Properties predicted by machine learning for possibly hypothetical materials (not calculations).

ML-r2SCAN run on amorphous W79Al21 oxynitride with 62% N (remark: a learned potential made the glass) finished: static dielectric constant = 17